These calculated values have been blurred a little, so none is exact

| Formula | Symmetry | Case | Functional | Remark | Result |
|---|---|---|---|---|---|
| 4H-SiC | P63mc | Cl on C's site next to interstitial H | approximate HSE06 | - | binding energy E_b (energy released on pairing) for Cl_{C}^{+1} + H_{i}^{-1} -> (Cl_{C}-H_{i})^{0} 1.44 eV |
| alpha-quartz SiO2 | #154 | substitutional N on the O site adjacent to substitutional S on the O site | approximate HSE06 | - | binding energy E_b (energy released on pairing) for N_{O}^{-1} + S_{O}^{0} -> (N_{O}-S_{O})^{-1} 0.01 eV |
| monoclinic HfO2 | P21/c | La on Hf's site next to Sc on Hf's site | approximate HSE06 | the host may rearrange around La_Hf–Sc_Hf(+1); a lower state of La_Hf–Sc_Hf(+1) may be missing; the host may rearrange around La_Hf(+1) | binding energy E_b (energy released on pairing) for La_{Hf}^{+1} + Sc_{Hf}^{0} -> (La_{Hf}-Sc_{Hf})^{+1} 1.61 eV |